Estimated by a model fitted to DFT

Formula  Space group  System  Theory  Remark  Result
Ga2O3  C2/m  Mo migration by the interstitial mechanism, β-phase, charge +6  estimated r2SCAN  -  migration barrier 1.99 eV
3C-SiC  F-43m  interstitial P diffusion, q=+1  estimated r2SCAN  -  migration barrier 1.87 eV
β-Si<sub>3</sub>N<sub>4</sub>  P6<sub>3</sub>/m  Ga replacing N complexed with Ga replacing Si  ML-predicted HSE06  -  binding energy (positive if they attract) (Ga_N(+3) + Ga_Si(0) → Ga_N–Ga_Si(+3)) 3.41 eV
Si  -  I at a substitutional site complexed with O at a substitutional site  ML-predicted HSE06  -  binding energy (positive if they attract) (I_Si(+2) + O_Si(+1) → I_Si–O_Si(+3)) 2.28 eV
GaAs  -  B replacing Ga complexed with Hf replacing Ga  ML-HSE06  -  binding energy (positive if they attract) (B_Ga(0) + Hf_Ga(+1) → B_Ga–Hf_Ga(+1)) 0.03 eV
InP  -  As replacing In complexed with N replacing P  ML-HSE06  -  binding energy (positive if they attract) (As_In(+1) + N_P(0) → As_In–N_P(+1)) 0.28 eV
θ-Al<sub>2</sub>O<sub>3</sub>  -  F replacing O complexed with an interstitial Fe atom  surrogate HSE06  shallow levels aren't counted  transition level above valence band (+2/+1) 3.49 eV
bixbyite In2O3  Ia-3  Sn on In's site next to interstitial N  ML-predicted HSE06  -  binding energy (positive if they attract) (between neutral defects) 0.95 eV
AlN  -  Sn replacing Al complexed with Ti replacing Al  ML-HSE06  shallow levels aren't counted  transition level above valence band (-1/-2) 5.42 eV
rutile GeO<sub>2</sub>  P4<sub>2</sub>/mnm  I replacing O complexed with Ta replacing Ge  ML-HSE06  shallow levels aren't counted  transition level above valence band (+4/+3) 0.04 eV
zircon-type HfSiO<sub>4</sub>  -  C replacing O complexed with Mn replacing Si  ML-estimated HSE06  -  binding energy (positive if they attract) (C_O(-2) + Mn_Si(-3) → C_O–Mn_Si(-5)) -1.87 eV
m-ZrO<sub>2</sub>  -  Ta replacing Zr complexed with Ta replacing Zr  ML-predicted HSE06  -  binding energy (positive if they attract) (Fermi level at the conduction band's bottom) 0.18 eV
2H-WSe<sub>2</sub>  -  Ge replacing W complexed with Mn replacing W  surrogate HSE06  shallow levels aren't counted  transition level above valence band (0/-1) 0.41 eV
rhombohedral LiTaO<sub>3</sub>  R3c  interstitial Co diffusion, q=0  ML-HSE06  -  migration barrier 0.81 eV
monoclinic HfO<sub>2</sub>  -  Mn replacing Hf complexed with Ti replacing Hf  estimated HSE06  -  binding energy (positive if they attract) (between neutral defects) 0.12 eV
rhombohedral perovskite LaAlO<sub>3</sub>  -  Cd replacing La complexed with In replacing Al  ML-HSE06  -  binding energy (positive if they attract) (Cd_La(-1) + In_Al(0) → Cd_La–In_Al(-1)) 0.21 eV
GaP  -  Be replacing Ga complexed with Si replacing Ga  surrogate HSE06  -  binding energy (positive if they attract) (Be_Ga(-1) + Si_Ga(+1) → Be_Ga–Si_Ga(0)) 0.34 eV
bixbyite Sc<sub>2</sub>O<sub>3</sub>  -  Al replacing Sc complexed with W replacing Sc  ML-HSE06  -  binding energy (positive if they attract) (Al_Sc(0) + W_Sc(+3) → Al_Sc–W_Sc(+3)) 0.42 eV
C  Fd-3m  Be on C's site next to Be on C's site  estimated HSE06  -  binding energy (positive if they attract) (Be_C(-1) + Be_C(-1) → Be_C–Be_C(-2)) 1.24 eV
ZnTe  -  interstitial O atom complexed with an interstitial vanadium atom  ML-HSE06  -  binding energy (positive if they attract) (between neutral defects) 0.37 eV
ZnO  -  Si replacing O complexed with Sr replacing Zn  ML-predicted HSE06  -  binding energy (positive if they attract) (between neutral defects) -0.15 eV
zinc-blende Si<sub>0.5</sub>Ge<sub>0.5</sub>  F-43m  N replacing Ge complexed with a Ge monovacancy, an ordered alloy  ML-HSE06  -  binding energy (positive if they attract) (N_Ge(+1) + v_Ge(0) → N_Ge–v_Ge(+1)) 0.64 eV
wurtzite GaN  P63mc  Al on Ga's site next to Na on Ga's site  ML-HSE06  shallow levels aren't counted  transition level above valence band (-1/-2) 1.13 eV
ordered Hf<sub>0.5</sub>Zr<sub>0.5</sub>O<sub>2</sub>  Pc  Mn replacing Hf complexed with Zn replacing Zr, an ordered alloy  estimated HSE06  shallow levels aren't counted  transition level above valence band (+1/0) 0.93 eV
ZnSe  F-43m  C migration by the vacancy mechanism, zinc-blende, on Se's site, paired with a vacancy of Se, charge 0  ML-predicted HSE06  -  migration barrier 2.01 eV
rutile (TiO<sub>2</sub>)  -  Be replacing Ti complexed with Si replacing O  ML-predicted HSE06  shallow levels aren't counted  transition level above valence band (0/-2) 2.85 eV
zinc-blende BN  F-43m  interstitial Ge diffusion, q=+2  surrogate r2SCAN  -  migration barrier 2.73 eV
BAs  F-43m  H migration by the interstitial mechanism, zinc-blende, charge -1  surrogate r2SCAN  -  migration barrier 0.97 eV
α-SnO  P4/nmm  Ga on Sn's site next to Ti on Sn's site  estimated HSE06  shallow levels aren't counted  transition level above valence band (0/-1) 0.23 eV
MgO  -  O-vacancy-assisted migration of O-site Br, q=+1  ML-HSE06  -  migration barrier 4.58 eV
InGaZnO<sub>4</sub>  P2/m  P replacing Ga complexed with Si replacing Ga, an ordered alloy  ML-HSE06  shallow levels aren't counted  transition level above valence band (+3/+1) 2.58 eV
cubic Y<sub>2</sub>O<sub>3</sub>  Ia-3  C replacing O complexed with Ca replacing Y  surrogate HSE06  -  binding energy (positive if they attract) (C_O(+2) + Ca_Y(-1) → C_O–Ca_Y(+1)) 1.12 eV